# Surrogate-model predictions for materials that may not exist (not first-principles results)

ML-DFT-r2SCAN gives a neutral Cu vacancy in ZnCu8Ni3Pd6 (R-3m) (Cu-rich) a formation energy of 1.12 eV.
ML-r2SCAN+rVV10 predicts that NaSi2P3 (Cc) has a hole effective mass of 0.79 m_e.
ML-DFT-r2SCAN predicts that the (112) surface of CePd2Fe2 (P4/nmm) has a surface energy γ of 1.36 J/m².
ML-DFT-r2SCAN gives the interface between crystalline Tl3W and a-Al2O3 (remark: a learned potential made the glass; this method failed a lab check) an EWF of 3.87 eV.
ML-DFT-r2SCAN predicts that the (1 1 0) surface plane of ScMnSb (F-43m, no. 216) has a workfunction of 3.79 eV.
ML-DFT-HSE06 predicts that F_{Se} in HgCd2Se3 (Cc, no. 9) (remark: further charges may be stable) has a transition level ε(1+/0) measured from the VBM of 0.94 eV.
ML-r2SCAN+rVV10 with HSE06 band edges predicts that NdGa2 (0001) [P6/mmm]/YOF (0001) [R-3m] (remark: this method failed a lab check; 4f levels left out) has a φ_Bn of 1.14 eV.
ML-r2SCAN, quasi-harmonic to first order predicts that TiV (P4/nmm) has a mean linear thermal expansion coefficient at room temperature from r2SCAN of 8.8 ppm/°C.
ML-DFT-r2SCAN predicts that the (1 1 0) surface plane of La2Y2HgTe3 (Pm-3m, no. 221) has a surface energy γ of 0.65 J/m².
ML-DFT-r2SCAN gives ZrTiGa2N (Pmc21, no. 26) an estimated bandgap energy of 0.00 eV.
ML-r2SCAN+rVV10 gives monolayer BiOI on Zr(0001) an energy per unit area to separate the interface into unrelaxed slabs of 1.17 J/m².
ML-DFT-r2SCAN predicts that Zn2SiTe3 (Pnnm) (temperature: 300) has an isotopically pure average lattice thermal conductivity at room temperature (r2SCAN, BTE) of 3.07 W/(m K).
ML-DFT-r2SCAN gives V_{Sr}^{0} in Sr2Si (Pnma, no. 62) (Sr-rich conditions) a formation energy of 2.35 eV.
ML-r2SCAN with HSE06's shift predicts that amorphous Al44Si32Hf19Ti5 oxide (remark: a learned potential made the glass; this method failed a lab check) has an estimated optical band gap (Tauc) of 4.62 eV.
an ML model of a learned potential gives non-crystalline GaGeAs (atomic ratio Ga:Ge:As = 61:6:33) a mass density ρ_m of 4.82 g/cm^3.
ML-r2SCAN with hybrid band edges predicts that a-Al0.8Y0.2O1.5 on ML MoS2 (remark: a learned potential made the glass; this method failed a lab check) has a conduction band offset (Al0.8Y0.2O1.5 relative to MoS2) of 2.58 eV.
ML-r2SCAN+rVV10 gives Cs5ClF4 (C2/m, no. 12) an estimated bandgap energy of 5.52 eV.
ML-DFT-r2SCAN gives Pr2Y5Zn8Ni5Ru2 (Immm, no. 71) a shear modulus of elasticity of 35.1 GPa.
ML-DFT-HSE06 predicts that RbBaPO4 (Pnma) has a high-frequency relative permittivity of 2.71.
ML-r2SCAN+rVV10 gives amorphous Fe61Al35Ge4 oxide (remark: a learned potential made the glass) a material density of 4.42 g/cm^3.
ML-r2SCAN+rVV10 with HSE06 band edges gives the Ni (001)/ZnF2 (110) interface a φ_Bn of 1.71 eV.
ML-r2SCAN+rVV10 with HSE06 band edges gives monolayer α-In2Se3 (octahedral In down) on Al(100) (remark: this method failed a lab check) a φ_Bn of -0.01 eV.
ML-r2SCAN+rVV10 predicts that Y2C (0001) [R-3m] grown on AgScSe2 (10-10) [P-3m1] (remark: this method failed a lab check) has a work of separation (WoS) of 2.21 J/m².
ML-rev-vdW-DF2 predicts that Er3Cu3O2F11 (Im-3, no. 204) has an E_f of -3.02 eV per atom.